Neural-network predictions (not calculations).

When the (001) surface of Ta15Nb15W2 (Pmm2) is calculated with ML-r2SCAN, the E_vac − EF is 4.6 eV.